Surrogate-model predictions

Formula & Method & Remark & Work of separation W$_{sep}$ [J m-2] \\
\hline
R-3m As(0001) on Cmc21 WP2(010) & ML-r2SCAN+rVV10 & - & 0.44 \\
Pnma Cr$_{3}$C$_{2}$(001)/P2$_{1}$/c Ca$_{3}$WO$_{6}$(10$\bar{1}$) stack & ML-r2SCAN+rVV10 & this method failed a lab check: work of separation & 1.98 \\